Properties predicted by machine learning for possibly hypothetical materials:

We ran ML-r2SCAN+rVV10 with HSE06 band edges on the interface between Rh(111) and 4H-structured SiC(101̄0) and found that its barrier height ΦBn is 1.89 eV.